Neural-network predictions for materials that may not exist (not calculations).

Formula & Symmetry & System & Functional & Remark & Result \\
\hline
AgLaOS (001) (P4/nmm)/Ga2O3 (01-12) (R-3c) heterointerface, fit 2 & - & - & ML-r2SCAN+rVV10 with HSE06 band edges & - & valence band offset E_v(AgLaOS) − E_v(Ga2O3) 2.47 eV \\
Au(001) on Mo-ended Mo3Si(110) (A15 structure) & - & - & ML-r2SCAN+rVV10 & this method failed a lab check & interface separation energy 3.55 J m-2 \\
TlBeScS3 & Cmcm & (130) surface, from the bulk band edges & ML-r2SCAN & - & VBM depth below vacuum 5.41 eV \\
Ca6Zr2Ag & Immm & Ag and Zr on each other's sites, charge: 0 & ML-r2SCAN & - & energy required to interchange two atoms on nearby lattice sites 0.39 eV \\
Sr2CoTaO6 & Fm-3m & Mo atom occupying a Ta lattice site & ML-r2SCAN with HSE06 band edges & further charges may be stable & (−/0) acceptor level above the valence band 3.43 eV \\
a-Cr6Fe47Mo7Si40 & - & - & ML-r2SCAN & a learned potential made the glass & ρ 6.46 g/cm^3 \\
In0.625Al0.25Ga0.125As–Ga0.25In0.75P heterointerface, strained to GaAs (001) & - & - & ML-HSE06+SOC & this method failed a lab check & valence band offset E_v(In0.625Al0.25Ga0.125As) − E_v(In0.75Ga0.25P) 0.47 eV \\
β-Al1.5In0.25Ga0.25O3–β-Al0.25In0.25Ga1.5O3 heterointerface, strained to β-Al0.25Ga1.75O3 (−201) & - & - & an ML model of a dielectric-dependent hybrid+SOC & this method failed a lab check & conduction band offset E_c(β-Al0.25In0.25Ga1.5O3) − E_c(β-Al1.5In0.25Ga0.25O3) -0.89 eV \\
Rb6Ag3Nb2SbS12 & Fddd & neutral Ag vacancy, Ag-rich & ML-r2SCAN+rVV10 & - & formation energy 1.43 eV \\
Sr2NiZnBi4 & I-4m2 & neutral Ni vacancy, Ni-rich growth conditions & ML-r2SCAN+rVV10 & - & formation energy -0.01 eV \\
TiN(001) on Al-ended V2AlC(0001) (211 MAX structure) & - & - & ML-r2SCAN+rVV10 & this method failed a lab check & interface separation energy 1.55 J m-2 \\
Li (110) (Im-3m)/Ru (0001) (P63/mmc) junction & - & - & ML-r2SCAN+rVV10 & this method failed a lab check & work of separation per unit area 2.51 J m-2 \\